Estimated by a model fitted to DFT

* film of TaSb$_{2}$(001) on Ta$_{2}$GaC(0001): ML-r2SCAN+rVV10 work of separation (WoS) 4.27 J/m²
* film of Hf(0001) on monoclinic MoO$_{2}$(10$\bar{1}$): ML-r2SCAN+rVV10 work of separation (WoS) 4.1 J/m²
* film of YB$_{12}$(111) on Ta$_{2}$C(0001): ML-r2SCAN+rVV10 work of separation (WoS) 8.15 J/m²
* Cmcm ZrSi2(021) on Fm-3m MgS(100): ML-r2SCAN+rVV10 (remark: this method failed a lab check: work of separation) work of separation (WoS) 0.4 J/m²
* film of trigonal SiO$_{2}$(10$\bar{1}$1) on tetragonal BaTiO$_{3}$(110): ML-r2SCAN+rVV10 work of separation (WoS) 2.69 J/m²
* film of Fe$_{4}$N(100) on Bi$_{2}$OS$_{2}$(001): ML-r2SCAN+rVV10 (remark: this method failed a lab check: work of separation) work of separation (WoS) 2.6 J/m²
* film of Mn$_{2}$Au(103) on Ru$_{4}$Si$_{3}$(001): ML-r2SCAN+rVV10 work of separation (WoS) 3.45 J/m²
* film of Co$_{2}$B(110) on CoPt(101): ML-r2SCAN+rVV10 work of separation (WoS) 3.83 J/m²
* film of V$_{3}$B$_{4}$(001) on TiO(20$\bar{1}$): ML-r2SCAN+rVV10 work of separation (WoS) 5.55 J/m²
* film of Na(111) on SiC(111)B [F$\bar{4}$3m]: ML-r2SCAN+rVV10 (remark: this method failed a lab check: work of separation) work of separation (WoS) 2.18 J/m²
* film of NiAl(110) on LaLuO$_{3}$(100): ML-r2SCAN+rVV10 (remark: this method failed a lab check: work of separation) work of separation (WoS) 1.6 J/m²
* P42/mnm IrO2(101) on I4/mmm TaNi2(001): ML-r2SCAN+rVV10 work of separation (WoS) 3.5 J/m²
* AgMg(110) on Si-ended CoSi(111) (FeSi structure): ML-r2SCAN+rVV10 (remark: this method has passed no lab check, and failed one on pairs that react) interfacial cleavage energy 2.52 J/m²
* film of W$_{2}$C(010) on Mg(0001): ML-r2SCAN+rVV10 work of separation (WoS) 3.03 J/m²
* P4/mbm RbAlF4(001) on P21/m TiS3(001): ML-r2SCAN+rVV10 work of separation (WoS) 0.13 J/m²
* film of ThRh$_{3}$(110) on tetragonal YSi$_{2}$(001): ML-r2SCAN+rVV10 work of separation (WoS) 4.81 J/m²